Estimated by a model fitted to DFT

{"compound": "P63/mmc LiO(10-12) on P42/mnm FeGa3(101)", "method": "surrogate r²SCAN+rVV10", "work of separation W_sep [J m⁻²]": 3.22}